Predictions of a model fitted to DFT (not simulated directly):

Task: estimate the ML-DFT-r2SCAN result for Cr3 Ga3 Nb2 Ni9 Ru3 [F-43m].
Answer: predicted band gap 0.00 eV

Task: estimate the ML-DFT-r2SCAN result for Sr3Rh2Mg3 [Cmcm].
Answer: predicted band gap 0.00 eV

Q: What does ML-DFT-r2SCAN give for Ca4 Mg1 Mo3 [I4/mcm]?
A: The predicted band gap is 0.00 eV.

Q: What does ML-DFT-r2SCAN give for S1 Sb4 Y5 [I4/m]?
A: The predicted band gap is 0.00 eV.

Q: What does ML-DFT-r2SCAN give for Mg4Sc3Al8O24 [P2]?
A: The predicted band gap is 0.29 eV.

Q: What does ML-DFT-r2SCAN give for Co3 Ga16 Hf4 [P4/mmm]?
A: The predicted band gap is 0.00 eV.

Q: What does ML-r2SCAN+U give for Cs3Rb8TlGa4F24 [P21]?
A: The predicted band gap is 5.47 eV.

Q: What does ML-DFT-r2SCAN give for As3 Ce1 Cu1 Ni2 Te1 [P4/mmm]?
A: The predicted band gap is 0.00 eV.